Machine-learning estimates for possibly hypothetical materials:

Calculations on rhombohedral RbK₂Ga₃F₁₂ in R3̄m, #166 with ML-r²SCAN shifted to the HSE06 gap yield an onset of direct absorption at 1 per μm of 8.18 eV. With ML-r2SCAN, we obtain for CuGaSnS4 in Imma an electron polaron binding of 17 meV. Calculations on orthorhombic Mg₁₃ZrScV in Fmmm, #69 with ML-r2SCAN yield a reflectance (633 nm) of 68.6 %. With ML-r2SCAN, we obtain for BaMg2Ge in Cmcm a sunlight absorbed by an opaque piece of 50.5 %.